Surrogate-model predictions

Q: What does ML-r²SCAN+rVV10 give for P63/mmc Ti2AlC(0001) on I-42m V3S(101)?
A: The W_sep is 3.84 J/m^2.

Task: estimate the ML-r²SCAN+rVV10 result for Pt₂Si (101) with a Mn₂Au (110) overlayer.
Answer: W_sep 2.64 J/m^2

Task: estimate the ML-r²SCAN+rVV10 result for ZnO (10-10) with a ZnP₂ (001) overlayer.
Answer: W_sep 1.4 J/m^2

Task: estimate the ML-r²SCAN+rVV10 result for R-3 BaSnF6(11-20) on I-42d CuGaS2(101).
Answer: W_sep 0.34 J/m^2